ML estimates for materials that may not exist (not first-principles results).

| crystal | space group | method | spin splitting of the valence band [meV] |
|---|---|---|---|
| BaSrSb2As2O12 | P-1 | ML-r2SCAN + spin-orbit coupling | 0.00 |
| Ca3WN4 | Pm-3n | ML-r2SCAN + spin-orbit coupling | 0.00 |
| Li5PS4F2 | Amm2 | ML-r2SCAN + spin-orbit coupling | 0.07 |
| Ca2La2O5 | Pnma | ML-r2SCAN + spin-orbit coupling | 0.00 |
| Ba2InF7 | P4_2/mmc | ML-r2SCAN + spin-orbit coupling | 0.00 |
| SrBi3Al9O19 | P6_3/mmc | ML-r2SCAN + spin-orbit coupling | 0.00 |
| Sr2PtO3 | Immm | ML-r2SCAN + spin-orbit coupling | 0.00 |
| CaYAl3O7 | Cmm2 | ML-r2SCAN + spin-orbit coupling | 0.03 |
| Sr2NiV11O22 | Pm | ML-r2SCAN + spin-orbit coupling | 0.13 |
| B17H20AlOS | P-1 | ML-r2SCAN + spin-orbit coupling | 0.00 |
| SrTeO4 | R-3 | ML-r2SCAN + spin-orbit coupling | 0.00 |
| La3NiP9Pt7N34 | Amm2 | ML-r2SCAN + spin-orbit coupling | 0.26 |
| AgScSnTe3 | P2_1/m | ML-r2SCAN + spin-orbit coupling | 0.00 |
| TaNb2O3F9 | P-1 | ML-r2SCAN + spin-orbit coupling | 0.00 |
| Cs2Sn4Te3S4 | Cmc2_1 | ML-r2SCAN + spin-orbit coupling | 12.10 |
| Na2CeCdO4 | P2/m | ML-r2SCAN + spin-orbit coupling | 0.00 |
| Co4Te2Br3Cl6O3 | P2/c | ML-r2SCAN + spin-orbit coupling | 0.00 |
| CaBeSiO4 | Cm | ML-r2SCAN + spin-orbit coupling | 0.04 |
| SrCa9Te3As2O24 | P-1 | ML-r2SCAN + spin-orbit coupling | 0.00 |
| Si2C5 | Pna2_1 | ML-r2SCAN + spin-orbit coupling | 0.02 |
| Ca2BiGaSe5 | Cmc2_1 | ML-r2SCAN + spin-orbit coupling | 15.89 |
| ZnSb2F8 | C2/m | ML-r2SCAN + spin-orbit coupling | 0.00 |
| Rb2YAcSe4 | P2/m | ML-r2SCAN + spin-orbit coupling | 0.00 |
| Sc2Hf4O11 | Amm2 | ML-r2SCAN + spin-orbit coupling | 0.23 |
| Na2HfBr6 | P-42_1c | ML-r2SCAN + spin-orbit coupling | 0.20 |
| NaNbN2 | R-3m | ML-r2SCAN + spin-orbit coupling | 0.00 |
| Rb3Bi(PO4)2 | P-3m1 | ML-r2SCAN + spin-orbit coupling | 0.00 |
| KNaSbOF5 | P4/nmm | ML-r2SCAN + spin-orbit coupling | 0.00 |
| Al3Si2P3C20 | Pmc2_1 | ML-r2SCAN + spin-orbit coupling | 0.01 |
| CaYAlS4 | I4mm | ML-r2SCAN + spin-orbit coupling | 0.00 |
| Si11H10O5 | Cmce | ML-r2SCAN + spin-orbit coupling | 0.00 |
| C10H10ClPO4 | P21/m | ML-r2SCAN + spin-orbit coupling | 0.00 |